ML estimates for materials that may not exist.

## platinum silicide/diamond(001) interface
ML-r2SCAN with HSE06 band edges results
remark: this method failed a lab check
electron injection barrier: 4.72 eV

## NaAg2Cl4 (space group Imma, orthorhombic)
ML-r2SCAN+rVV10 results
plasma energy ħω_p: 1.66 eV

## non-crystalline S0.39Ge0.23As0.21In0.17
ML-r2SCAN+rVV10 results
remark: a learned potential made the glass
Young's modulus E: 37.4 GPa

## Sm3Al3Cr2O12 (space group Ia-3d, cubic), (110)-oriented surface
ML-DFT-r2SCAN results
remark: 4f levels left out
ionization potential (IP): 4.76 eV

## YNb2O5N (space group P21, monoclinic), (001)-oriented surface
ML-DFT-r2SCAN results
surface formation energy: 1.25 J/m^2

## monolayer zirconium diselenide/nickel(100)
ML-r2SCAN+rVV10 results
energy per unit area to separate the interface into unrelaxed slabs: 1.55 J/m^2

## Rh2VGa (space group P4/mmm), (102) surface
ML-DFT-PBEsol results
surface formation energy: 2.19 J/m^2

## non-crystalline Hf0.43Al0.33Bi0.24O1.71
ML-r2SCAN with HSE06's shift results
remark: a learned potential made the glass; this method failed a lab check
estimated optical gap E_opt from Tauc extrapolation: 4.10 eV

## non-crystalline B0.92Mg0.08O1.46
ML-DFT-r2SCAN results
remark: a learned potential made the glass
zero-frequency dielectric constant: 3.97

## Cu (space group Im-3m), dilute Ge solute
ML-DFT-r2SCAN results
solution energy referenced to the solute's elemental chemical potential: 0.07 eV

## ordered GaSn0.5Ge0.5S3 (space group Fdd2, orthorhombic)
ML-r2SCAN+rVV10 results
valence-band hole effective mass: 2.27 m_0

## I-42d cadmium silicon arsenide (101) with a Fm-3m neodymium monoselenide (100) overlayer
ML-r2SCAN+rVV10 results
remark: this method failed a lab check
W_sep: 0.96 J/m^2

## Al (space group Fm-3m, cubic), dilute In solute
ML-DFT-r2SCAN results
solution energy referenced to the solute's elemental chemical potential: 0.82 eV

## MoPdB (space group Pnma, orthorhombic), (112)-oriented surface
ML-DFT-r2SCAN results
work function φ: 4.79 eV

## NaAlOS (space group C2/c)
ML-r2SCAN+rVV10 results
shear modulus: 24.8 GPa

## monolayer molybdenum disulfide/indium(101)
ML-r2SCAN+rVV10 results
energy per unit area to separate the interface into unrelaxed slabs: 0.46 J/m^2